* CaBe(CO3)2 (P1): ML-HSE06 hybrid DFT high-frequency dielectric constant 2.53
* Ba3Al2As4 (C2/c): ML-r2SCAN meta-GGA high-frequency dielectric constant ε_∞ (r2SCAN) 8.3
* Be2PoTe (P-4m2): ML-HSE06 hybrid DFT high-frequency dielectric constant 7.53
* SrAu2F8 (I-4): ML-HSE06 hybrid DFT high-frequency dielectric constant 2.38
* IO2Sc (P212121): ML-HSE06 hybrid DFT high-frequency dielectric constant 4.78
* Y2InSbO7 (Imma): ML-r2SCAN meta-GGA high-frequency dielectric constant 3.99
* NaBTeO5 (P42/m): ML-r2SCAN meta-GGA high-frequency dielectric constant ε_∞ (r2SCAN) 3.23
* Sr4As2S (I-42d): ML-HSE06 hybrid DFT high-frequency dielectric constant 6.75